Estimated by a model fitted to DFT

a Fm-3m Rh(100)/I4/mcm Ni2B(101) junction was studied in estimated r2SCAN+rVV10, where its work of separation equals 4.62 J/m². Within estimated r2SCAN+rVV10, a P6/mmm LaZn5(10-10)/Pm-3m ScRh3(100) junction is found to have a work of separation of 4.2 J/m². Fm-3m HfN(100) on F-43m NbRuSb(100) was studied in estimated r2SCAN+rVV10 (remark: this method failed a lab check: work of separation), where its work of separation equals 2.79 J/m². Within estimated r2SCAN+rVV10, an Im-3m K(110)/R-3m Bi2Se3(0001) junction (remark: this method failed a lab check: work of separation) is found to have a work of separation of 0.88 J/m². an I4/mmm In(110)/P4/mmm TiAlN2(110) [rock salt (100)] junction was studied in estimated r2SCAN+rVV10, where its work of separation equals 0.83 J/m². Within estimated r2SCAN+rVV10, a P63/mmc Os(10-10)/Pnma PtGe(001) junction is found to have a work of separation of 3.54 J/m². Within estimated r2SCAN+rVV10, I4/mcm Ta2B(101) on I4/mcm V5Si3(100) is found to have a work of separation of 5.24 J/m². a P63/mcm Sc5Si3(0001)/Cmcm BaZnOS(011) junction was studied in estimated r2SCAN+rVV10 (remark: this method failed a lab check: work of separation), where its work of separation equals 1.92 J/m². Within estimated r2SCAN+rVV10, an I4/mmm Pt2Si(100)/P63/mmc Ti2GaN(0001) junction is found to have a work of separation of 4.8 J/m². Within estimated r2SCAN+rVV10, P42/mnm V8N(110) on Fd-3m LaMg2(110) is found to have a work of separation of 2.77 J/m². a Fd-3m Ti2C(110)/P6/mmm HfB2(10-11) junction was studied in estimated r2SCAN+rVV10, where its work of separation equals 4.28 J/m². Within estimated r2SCAN+rVV10, Y(0001) on MgF2(101) (rutile structure) (remark: this method failed a lab check: a work of adhesion's change between two substrates) is found to have a work of separation of 0.9 J/m². Within estimated r2SCAN+rVV10, a R-3m Sr3P2O8(0001)/Immm CsS(010) junction is found to have a work of separation of 0.27 J/m². Within estimated r2SCAN+rVV10, a Fm-3m Pd(111)/Pm-3m ScF3(110) junction (remark: this method failed a lab check: work of separation) is found to have a work of separation of 0.45 J/m². a P63/mcm Nb5N6(0001)/Fm-3m VH2(111) junction was studied in estimated r2SCAN+rVV10, where its work of separation equals 2.19 J/m². Within estimated r2SCAN+rVV10, a P63/mmc Er(10-10)/I4/mcm Zr2Si(211) junction is found to have a work of separation of 2.74 J/m². Within estimated r2SCAN+rVV10, a P63/mmc Nb2AlC(10-10)/Pm-3m TmIn3(100) junction is found to have a work of separation of 2.02 J/m². Within estimated r2SCAN+rVV10, the interface between Ba(110) and HfGeO4(112) (remark: this method failed a lab check: a work of adhesion's change between two substrates) is found to have a work of separation of 2.39 J/m². Within estimated r2SCAN+rVV10, a P-6m2 WC(10-11)/P63mc ZnO(11-20) junction (remark: this method failed a lab check: work of separation) is found to have a work of separation of 3.07 J/m². Ni(111) on SnO2-ended BaSnO3(001) (cubic perovskite structure) was studied in estimated r2SCAN+rVV10 (remark: this method failed a lab check: a work of adhesion's change between two substrates), where its work of separation equals 2.02 J/m². a Cmcm ScSi(001)/I41md NbAs(001) junction was studied in estimated r2SCAN+rVV10, where its work of separation equals 3.24 J/m². Within estimated r2SCAN+rVV10, a P-6m2 MoC(10-10)/P63/mmc Zr3Al3C5(0001) junction is found to have a work of separation of 3.81 J/m². Within estimated r2SCAN+rVV10, an I-42d CuAlS2(101)/P42/mnm SnO2(100) junction is found to have a work of separation of 1.33 J/m². a P-62m SrAs(10-10)/Pa-3 PtAs2(110) junction was studied in estimated r2SCAN+rVV10, where its work of separation equals 1.88 J/m².